Values estimated by a neural network for possibly hypothetical materials.

CdCu$_2$SiTe$_2$S$_2$ (Fmm2) | ML-DFT (r2SCAN) | electronic permittivity by r2SCAN: 8.7